Calculated results with some random noise added

A copper interstitial beside a Ca_Hf substitution in baddeleyite-type HfO2 was studied in approximate HSE06 (remark: the host may rearrange around Ca_Hf(0)), where its binding energy (positive if they attract) (Ca_Hf(0) + Cu_i(+2) → Ca_Hf–Cu_i(+2)) equals 0.53 eV.
The C-on-O substitution directly beside substitutional Ca on the Ga site in β-Ga2O3 was studied in approximate HSE06, where its energy lowering upon pairing, C_O(+1) + Ca_Ga(-1) → C_O–Ca_Ga(0) equals 0.62 eV.
A complex of N in place of one S atom and a Ta_Mo substitution in bulk 2H-MoS2 was studied in approximate HSE06, where its binding energy (positive if they attract) (Fermi level at the conduction band's bottom) equals -0.51 eV.
The Be_B substitutional defect adjacent to B substituting for N in h-BN [P63/mmc] was studied in approximate HSE06, where its charge-conserving binding energy for B_N(0) + Be_B(0) → B_N–Be_B(0) equals 2.02 eV.
An O interstitial in 4H-SiC was studied in approximate HSE06, where its 0/-2 level, VBM-referenced equals 3.28 eV.
A nearest-neighbor pair of a scandium atom occupying a gallium site and aluminum in place of one gallium atom in wurtzite GaN was studied in approximate HSE06, where its pair binding energy at total charge 0 equals -0.21 eV.
The B_Si-C_Si complex in β-Si3N4 was studied in approximate HSE06 (remark: some electrons of B_Si–C_Si(-4) may be the host's own; B_Si–C_Si(-4) may not be converged), where its (-3/-4) level measured from the valence band maximum equals 5.4 eV.
The nearest-neighbour pair of B substituting for Si and the Se_Si substitutional defect in silicon was studied in approximate HSE06, where its binding energy for B_Si(-1) + Se_Si(+2) → B_Si–Se_Si(+1) equals 0.82 eV.